Surrogate-model predictions for materials that may not exist (not first-principles results)

## Cu3MgRuIn3Te16 in Pmmm, (010) surface plane
ML-r2SCAN+rVV10 results
γ_surf: 0.38 J/m2

## Zn2Sn2AsP3 in C2, (30-1) surface
ML-DFT-r2SCAN results
γ_surf: 0.82 J/m2

## C10H17BN4O5 in P21, (001) surface plane
ML-r2SCAN+rVV10 results
γ_surf: 0.15 J/m2

## Cs12Pd5SbZnV5Te24 in F222, (011) surface plane
ML-r2SCAN+rVV10 results
γ_surf: 0.23 J/m2

## In2AsTe3 in Immm, (010) surface plane
ML-r2SCAN+rVV10 results
γ_surf: 0.31 J/m2

## Ca3Cd3PdO8 in R-3m, (01-12) surface plane
ML-DFT-r2SCAN results
γ_surf: 1.01 J/m2

## Er3BiMgS3 in Pm-3m, (100) surface plane
ML-r2SCAN+rVV10 results
γ_surf: 0.61 J/m2

## La2Ir4GaGe3 in P-4m2, (103) surface plane
ML-DFT-r2SCAN results
γ_surf: 1.39 J/m2